Estimates for ideal, clean interfaces

ML-r2SCAN+rVV10 predicts that Fm-3m Pb(110) on P63/m Nb3S4(10-10) has an interfacial work of separation of 1.37 J m⁻².
ML-r2SCAN+rVV10 gives a LaAlO3 (10-14) (R-3c)/Te (10-10) (P3_121) stack an interfacial work of separation of 0.39 J m⁻².
ML-r2SCAN+rVV10 gives an Ac (111) (Fm-3m)/ZnGeAs2 (110) (I-42d) stack (remark: this method failed a lab check: work of separation) an interfacial work of separation of 1.99 J m⁻².
ML-r2SCAN+rVV10 gives a RhTe (10-10) (P6_3/mmc)/Mg3Sb2 (0001) (P-3m1) stack (remark: this method failed a lab check: work of separation) an interfacial work of separation of 0.78 J m⁻².
ML-r2SCAN+rVV10 predicts that a Ta5Ge3 (101) (I4/mcm)/MoO2 (10-1) (P2_1/c) stack has an interfacial work of separation of 3.08 J m⁻².
ML-r2SCAN+rVV10 gives Ccce AuSn4(110) on Fddd Sc2Se3(001) (remark: this method failed a lab check: work of separation) an interfacial work of separation of 0.57 J m⁻².
ML-r2SCAN+rVV10 predicts that a SnO2 (101) (P4_2/mnm)/SrMg2Sb2 (10-11) (P-3m1) stack has an interfacial work of separation of 1.45 J m⁻².
ML-r2SCAN+rVV10 gives Fm-3m Pd(100) on Pnma SrSnO3(010) (remark: this method failed a lab check: work of separation) an interfacial work of separation of 1.83 J m⁻².
ML-r2SCAN+rVV10 gives an IrO2 (110) (P4_2/mnm)/RbNdS2 (10-14) (R-3m) stack (remark: this method failed a lab check: work of separation) an interfacial work of separation of 1.28 J m⁻².
ML-r2SCAN+rVV10 predicts that a HfPdSn (100) (F-43m)/PdS (001) (P4_2/m) stack has an interfacial work of separation of 2.87 J m⁻².
ML-r2SCAN+rVV10 predicts that a PdSb2 (111) (Pa-3)/NbAu2 (10-10) (P6/mmm) stack has an interfacial work of separation of 3.22 J m⁻².
ML-r2SCAN+rVV10 predicts that the WSi-terminated W5Si3 (110)/CuPd (110) interface (remark: this method has passed no lab check, and failed one on pairs that react) has an interfacial work of separation of 4.31 J m⁻².
ML-r2SCAN+rVV10 gives Pm-3n V3Sb(110) on P213 OsSi(100) (remark: this method failed a lab check: work of separation) an interfacial work of separation of 5.59 J m⁻².
ML-r2SCAN+rVV10 predicts that a CuCrO2 (1-102) (R-3m)/AgGaSe2 (101) (I-42d) stack has an interfacial work of separation of 1.03 J m⁻².
ML-r2SCAN+rVV10 predicts that I4/mcm Mo5Ge3(110) on P63/mmc Os(10-11) has an interfacial work of separation of 5.56 J m⁻².
ML-r2SCAN+rVV10 gives a HfB2 (10-11) (P6/mmm)/YH2 (110) (Fm-3m) stack an interfacial work of separation of 2 J m⁻².
ML-r2SCAN+rVV10 gives a PrHg (111) (Pm-3m)/CoSn (20-21) (P6/mmm) stack an interfacial work of separation of 2.38 J m⁻².
ML-r2SCAN+rVV10 predicts that a Co (111) (Fm-3m)/Ba2OTe (001) (P4/nmm) stack (remark: this method failed a lab check: work of separation) has an interfacial work of separation of 0.75 J m⁻².
ML-r2SCAN+rVV10 gives a HfSi2 (001) (Cmcm)/PbF2 (111) (Fm-3m) stack (remark: this method failed a lab check: work of separation) an interfacial work of separation of 1.15 J m⁻².
ML-r2SCAN+rVV10 predicts that a MnGa (001) (P4/mmm)/Zn2SnO4 (001) (Imma) [spinel (100)] stack (remark: this method failed a lab check: work of separation) has an interfacial work of separation of 2.29 J m⁻².
ML-r2SCAN+rVV10 gives a NbAs (101) (I4_1md)/Zn2SnO4 (101) (Imma) [spinel (111)] stack (remark: this method failed a lab check: work of separation) an interfacial work of separation of 1.43 J m⁻².
ML-r2SCAN+rVV10 gives a NdCd (111) (Pm-3m)/BaTiO3 (100) (P4mm) stack (remark: this method failed a lab check: work of separation) an interfacial work of separation of 2.48 J m⁻².
ML-r2SCAN+rVV10 gives a GaAs (110) (F-43m)/NdSF (001) (P4/nmm) stack an interfacial work of separation of 0.64 J m⁻².
ML-r2SCAN+rVV10 predicts that a Ta (100) (Im-3m)/Y3TaO7 (010) (C222_1) stack (remark: this method failed a lab check: work of separation) has an interfacial work of separation of 1.48 J m⁻².